- Gd5H5I3Br2F5 (space group Pmn2_1): ML-r2SCAN+rVV10 mh* (∥ c) 4.1 m_0
- Li3PtCu5Hf3 (space group Cmc2_1): ML-DFT-r2SCAN N(EF) 0.511 per eV per atom
- CaCl2O4 (space group I41/a), at 300 K: ML-DFT-r2SCAN ω at 50% κph accumulation 65.0 1/cm
- BaFeAl (space group P4/nmm): ML-r2SCAN+rVV10 transport spin polarization 23 %
- Ti2SeS (space group P-6m2): ML-DFT-r2SCAN ρ·λ 43.8 ×10⁻¹⁶ Ω m²
- Ag4Al3 (space group C2/m): ML-DFT-r2SCAN interband contribution to ε2 at 3 eV 11.2
- Ta4IrSe2 (space group Cmmm): ML-DFT-r2SCAN reflectance at a wavelength of 450 nm 46.0 %
- Zr2Al5P3Ru10 (space group Cmcm): ML-DFT-r2SCAN reflectance at a wavelength of 650 nm 47.9 %